Learned estimates of DFT results (not simulated directly):

crystal	theory	remark	electron barrier [eV]
LaIr5 on ZnO(000-1)	ML-r²SCAN with HSE06 band edges	this method failed a lab check	0.09
Ca/4H-SiC(0001) stack	ML-r²SCAN with HSE06 band edges	this method failed a lab check	1.23